Machine-learning estimates, not calculations

Formula & Symmetry & Case & Functional & Remark & Result \\
\hline
beta-Si3N4 & - & yttrium atom occupying a silicon site beside a Ga_N substitution & ML-HSE06 & - & binding energy with the Fermi level at the valence band's top 4.06 eV \\
ferroelectric orthorhombic HfO$_{2}$ & - & complex of a vanadium interstitial defect and a substitutional Br impurity at the O site & ML-estimated HSE06 & - & binding energy (positive if they attract) (Br_O(+1) + vanadium_i(-1) → Br_O–vanadium_i(0)) 0.65 eV \\
ZrO2 & P21/c & interstitial cadmium diffusion, monoclinic, charge +2 & ML-r2SCAN & - & migration barrier 2.35 eV \\
bixbyite In2O3 & - & first-neighbour pair formed by Zr at a site normally held by In and the Li_In substitutional defect & surrogate HSE06 & - & binding energy of the pair in charge state +2 -0.04 eV \\
4H-carborundum & - & defect pair of the vanadium interstitial and chlorine substituting for carbon & surrogate DFT-HSE06 & - & complex binding energy for Fermi level at the conduction band minimum (energy cost of separating the pair) 1.56 eV \\
c-Si & - & Mn_i interstitial beside an Al_Si substitution & ML-HSE06 & shallow levels aren't counted & transition level for +1/0 relative to the VBM 0.88 eV \\
w-AlN & - & Re at a site normally held by Al and Ba occupying one Al site side by side & surrogate HSE06 & shallow levels aren't counted & 0/-1 charge-state transition energy above the VBM 3.84 eV \\
α-Al2O3 & R-3c & Ca on Al's site next to Hf on Al's site & ML-predicted HSE06 & - & binding energy with the Fermi level at mid-gap 0.72 eV \\
α-quartz SiO2 & - & Li_i interstitial beside a P_O substitution & ML-predicted HSE06 & shallow levels aren't counted & +2/+1 level relative to the VBM 1.7 eV \\
wurtzite GaN & P63mc & Ge_Ga-Te_N complex & surrogate HSE06 & - & binding energy (attraction positive) for Ge_Ga(+1) + Te_N(+1) → Ge_Ga–Te_N(+2) -0.57 eV \\
Au & - & vacancy-mediated Ge_Au (V_Au partner), fcc & ML-predicted r2SCAN & - & activation energy for migration 0.29 eV \\
diamond & - & As_int^0 & ML-estimated r2SCAN & - & energy barrier for diffusion (excluding formation) 4.42 eV \\
wurtzite ZnO & - & complex of a Cl atom at an interstitial site and interstitial N & ML-HSE06 & - & binding energy (positive if they attract) (Fermi level at mid-gap) 0.77 eV \\
rutile TiO2 & - & complex of Ta on the Ti site and a Mn interstitial & ML-HSE06 & shallow levels aren't counted & transition level above valence band (+5/+4) 1.06 eV \\
beta-Ga2O3 & - & In on Ga's site next to interstitial F & ML-HSE06 & - & binding energy of the pair in charge state -1 0.25 eV \\
HfZrO4 & Pc & P on Hf's site next to Ti on Zr's site, an ordered alloy & ML-predicted HSE06 & - & pair binding energy for a Fermi level at the host's own trapped hole's level 0.51 eV \\